Q: What does ML-r2SCAN+rVV10 give for R-3c Ga2O3(01-12) on R-3m Ca3V2O8(0001) (remark: this method failed a lab check)?
A: The work of separation is 1.22 J/m².

Q: What does ML-r2SCAN+rVV10 give for the CaTe(100) (Fm-3m)/GdTaO4(001) (P2/c) interface (remark: this method failed a lab check)?
A: The work of separation is 0.74 J/m².